Machine-learning estimates, not calculations

We ran estimated HSE06 on the Ag_Hf-Al_Hf complex in monoclinic HfO2 and found that its binding energy of the complex formed via Ag_Hf(0) + Al_Hf(-1) → Ag_Hf–Al_Hf(-1) is 1.16 eV. We ran ML-HSE06 on Si substituting for In adjacent to Co at an interstitial site in bixbyite In2O3 and found that its binding energy (positive if they attract) (Si_In(+1) + Co_i(+3) → Si_In–Co_i(+4)) is -0.09 eV. We ran ML-HSE06 on substitutional Y on the Hf site in the first coordination shell of the P-on-O substitution in hafnon, HfSiO4 (remark: shallow levels aren't counted) and found that its thermodynamic charge transition level (-1/-2) from the valence band is 3.48 eV. We ran estimated HSE06 on the Ti-on-Be substitution adjacent to interstitial O in wurtzite BeO (remark: shallow levels aren't counted) and found that its location of ε(-2/-4) above the valence band edge is 9.13 eV. When the Ca_Al-Zn_Al pair in α-Al2O3 (space group R-3c) is calculated with ML-HSE06, the binding energy of the +2 complex is 0.32 eV. When a complex of Mo substituting for Al and a single Zn atom replacing Al at nearest-neighbour separation in wurtzite AlN (space group P63mc) is calculated with ML-estimated HSE06, the complex binding energy with E_F at mid-gap is 0.63 eV. We ran estimated HSE06 on the P_Te-Ta_Zn pair in ZnTe (space group F-43m) and found that its binding energy (positive if they attract) (Fermi level at the valence band's top) is 0.62 eV. When I on the O sublattice and the Ge-on-Ti substitution on neighbouring sites in anatase (TiO2) is calculated with ML-HSE06, the binding energy (attraction positive) for Ge_Ti(0) + I_O(+3) → Ge_Ti–I_O(+3) is 0.3 eV. When a complex of W in place of one Al atom and a vacant Al site in rhombohedral LaAlO3 is calculated with ML-HSE06, the binding energy for all-neutral constituents is 9.23 eV. We ran ML-predicted HSE06 on Se at a S site paired with a C interstitial in bulk 2H-WS2 (remark: shallow levels aren't counted) and found that its (+2/+1) level measured from the valence band maximum is 0.44 eV. We ran ML-HSE06 on Zr on the Si sublattice directly beside Y occupying one Si site in 4H-SiC and found that its pair binding energy (Y_Si(0) + Zr_Si(0) → Y_Si–Zr_Si(0)) is 0.04 eV. When the K_i-N_i complex in beta-Ga2O3 is calculated with surrogate HSE06, the binding energy of the 0 complex is 0.95 eV. When Se occupying one N site and the P_N substitutional defect on neighbouring sites in wurtzite GaN is calculated with estimated HSE06, the charge-conserving binding energy for P_N(0) + Se_N(+1) → P_N–Se_N(+1) is -0.02 eV. When Mg on the Ge sublattice and one K atom in place of a host Ge atom side by side in SiGe, ordered as zinc blende (the real alloy is random) is calculated with ML-estimated HSE06 (remark: shallow levels aren't counted), the energy of the 0/-1 transition above the valence band top is 0.42 eV. When the +2 state of Te on O moving with a neighbouring V_O in SrTiO3 (tetragonal) is calculated with ML-predicted r2SCAN, the migration barrier is 1.55 eV. When sodium in place of one magnesium atom next to substitutional phosphorus on the magnesium sublattice in rock-salt MgO is calculated with ML-predicted HSE06, the reaction energy gain for Na_Mg(-1) + P_Mg(+3) → Na_Mg–P_Mg(+2) is 1.43 eV. We ran surrogate r2SCAN on the -1 state of Cu substituting Si and migrating via a Si vacancy in Si (space group Fd-3m) (diamond-cubic) and found that its migration energy is 1.33 eV. When substitutional Zn on the Y sublattice beside Ge substituting for Y in bixbyite Y2O3 is calculated with ML-predicted HSE06 (remark: shallow levels aren't counted), the ε(0/-2) above the valence band maximum is 3.91 eV. When a defect pair of lanthanum-site iron and an interstitial vanadium atom in hexagonal La2O3 is calculated with ML-predicted HSE, the complex binding energy for (Fe_La–vanadium_i)^× formed from Fe_La′ + vanadium_i^• (isolated defects minus complex) is 1.52 eV. We ran ML-estimated r2SCAN on diffusing H interstitials with charge -1 in WSe2 (space group P63/mmc) (bulk 2H) and found that its migration energy is 0.87 eV. When Ba on the Si site paired with a Ga atom occupying a Si site in alpha-quartz SiO2 is calculated with ML-HSE06, the binding energy of the -3 complex is -1.66 eV. When mobile interstitial B in the 0 charge state in diamond is calculated with ML-predicted r2SCAN, the hopping barrier for long-range diffusion is 1.6 eV. When Cl on Te's site next to Nb on Cd's site in zinc-blende CdTe (space group F-43m) is calculated with ML-HSE06 (remark: shallow levels aren't counted), the transition level above valence band (+2/+1) is 0.96 eV. When a single Al atom replacing Zn next to the Be-on-In substitution in InGaZnO4 (space group P2/m) (an ordered alloy) is calculated with ML-estimated HSE06 (remark: shallow levels aren't counted), the transition level above valence band (+1/0) is 0.47 eV.